Estimates for ideal, clean interfaces

## P63/mcm Nb5N6(10-12) on P63/mmc Ti3Al(0001)
ML-estimated r2SCAN+rVV10 results
work of separation: 4 J m-2

## β′-TaRu(110)/cubic SrTe(100)
ML-estimated r2SCAN+rVV10 results
remark: this method failed a lab check: work of separation
work of separation: 1.2 J m-2

## Pt(111)/Y2SiO5(001) (X2 oxyorthosilicate type)
ML-estimated r2SCAN+rVV10 results
remark: this method failed a lab check: a work of adhesion's change between two substrates
work of separation: 1.2 J m-2

## Fd-3m LaPt2(111) on P4/mmm TaRu(110)
ML-estimated r2SCAN+rVV10 results
work of separation: 3.6 J m-2